Surrogate-model predictions

ZrSiO4 [I41/amd], Br interstitial carrying total charge +3, zircon-type by ML-estimated HSE06 → migration barrier 1.29 eV
4H-SiC, W_Si–V_Si pair in charge state 0 by ML-r2SCAN → migration energy 5.24 eV
α-quartz GeO2 [P3121], one Mo atom in place of a host Ge atom next to In at a site normally held by Ge by ML-HSE06 (remark: shallow levels aren't counted) → location of ε(+2/+1) above the valence band edge 0.08 eV
cuprite (Cu2O), Ta on the Cu site beside substitutional Na on the Cu sublattice by ML-HSE06 (remark: shallow levels aren't counted) → ε(+1/0) above the valence band maximum 1.69 eV
Hf0.5Zr0.5O2 in hafnia's polar orthorhombic form, with Hf and Zr in alternate (001) planes, Ba on Zr's site next to I on O's site by estimated HSE06 → complex binding energy, Ba_Zr(0) + I_O(+1) → Ba_Zr–I_O(+1) 1.41 eV
wurtzite ZnO [P63mc], nearest-neighbour pair of the Zn-on-O substitution and a single Cl atom replacing O by surrogate HSE06 (remark: shallow levels aren't counted) → transition level for +5/+3 relative to the VBM 0.51 eV
β-Si3N4, nearest-neighbour pair of the N monovacancy and an empty N lattice site by ML-predicted HSE06 (remark: shallow levels aren't counted) → thermodynamic -1/-2 level above the valence band 3.48 eV
α-Al2O3, P substituting for Al immediately neighbouring substitutional C on the Al site by ML-predicted HSE06 (remark: shallow levels aren't counted) → energy of the -3/-5 transition above the valence band top 6.71 eV
orthorhombic Si2N2O, mobile interstitial Ru [+2] by ML-HSE06 → migration energy 0.83 eV
zinc-blende GaAs, nearest-neighbour pair of the Ge-on-Ga substitution and substitutional N on the As site by surrogate HSE06 → binding energy (positive if they attract) (Fermi level at the conduction band's bottom) 0.27 eV
monoclinic HfO2, In atom occupying a Hf site next to Se substituting for O by surrogate HSE06 (remark: shallow levels aren't counted) → thermodynamic +3/+1 level above the valence band 1.48 eV
2H-WS2 [P63/mmc], Ge atom occupying a W site next to an O interstitial by ML-HSE06 (remark: shallow levels aren't counted) → -1/-2 level relative to the VBM 0.75 eV